Machine-learning estimates, not calculations

Within ML-predicted r2SCAN+rVV10, an orthorhombic perovskite YScO<sub>3</sub>(100)/monoclinic La<sub>2</sub>SiO<sub>5</sub>(100) stack is found to have a separation work of 1.87 J/m^2.
Within ML-predicted r2SCAN+rVV10, a hexagonal Co(10-10)/monoclinic Pt<sub>3</sub>Si(110) stack is found to have a separation work of 3.89 J/m^2.
a cubic Nb<sub>3</sub>Sn(110)/face-centered cubic Pt(110) stack was studied in ML-predicted r2SCAN+rVV10, where its separation work equals 6.17 J/m^2.
a tetragonal NbP(001)/orthorhombic Si<sub>2</sub>N<sub>2</sub>O(110) stack was studied in ML-predicted r2SCAN+rVV10 (remark: this method failed a lab check: work of separation), where its separation work equals 2.68 J/m^2.
Within ML-predicted r2SCAN+rVV10, P63/mmc Tm(0001) on P-3m1 Ge2Sb2Te5(0001) (remark: this method failed a lab check: work of separation) is found to have a separation work of 2.06 J/m^2.
Within ML-predicted r2SCAN+rVV10, Pnma SrHfO3(010) on Pa-3 PtAs2(100) is found to have a separation work of 1.13 J/m^2.
B-terminated aluminium diboride-structured TiB<sub>2</sub>(0001) with a La(111) overlayer was studied in ML-predicted r2SCAN+rVV10 (remark: this method has passed no lab check, and failed one on pairs that react), where its ideal work of separation (W<sub>sep</sub>) equals 4.52 J/m^2.
a cubic SiGe(110)/orthorhombic Sr<sub>2</sub>Sn(100) stack was studied in ML-predicted r2SCAN+rVV10, where its separation work equals 1.53 J/m^2.
a tetragonal Zr<sub>2</sub>Si(001)/tetragonal PaAs<sub>2</sub>(001) stack was studied in ML-predicted r2SCAN+rVV10, where its separation work equals 3.07 J/m^2.
a L12 Ni<sub>3</sub>Si(100)/cotunnite-type BaH<sub>2</sub>(001) stack was studied in ML-predicted r2SCAN+rVV10 (remark: this method failed a lab check: work of separation), where its separation work equals 2 J/m^2.
a cubic BaF<sub>2</sub>(111)/orthorhombic SrGa<sub>2</sub>Te<sub>4</sub>(110) stack was studied in ML-predicted r2SCAN+rVV10, where its separation work equals 0.4 J/m^2.
a cubic HfRu(110)/hexagonal Ru<sub>7</sub>B<sub>3</sub>(11-20) stack was studied in ML-predicted r2SCAN+rVV10, where its separation work equals 5.19 J/m^2.
a NaCl-type NdS(100)/monoclinic TiO(20-1) stack was studied in ML-predicted r2SCAN+rVV10, where its separation work equals 1.62 J/m^2.
a rhombohedral NaTlO<sub>2</sub>(10-14)/orthorhombic Au<sub>2</sub>O<sub>3</sub>(100) stack was studied in ML-predicted r2SCAN+rVV10, where its separation work equals 0.96 J/m^2.
an orthorhombic Mo<sub>2</sub>C(010)/trigonal Ti<sub>3</sub>O(10-10) stack was studied in ML-predicted r2SCAN+rVV10, where its separation work equals 5.94 J/m^2.
a rhombohedral CsICl<sub>2</sub>(11-20)/cubic SiGe(110) stack was studied in ML-predicted r2SCAN+rVV10, where its separation work equals 0.57 J/m^2.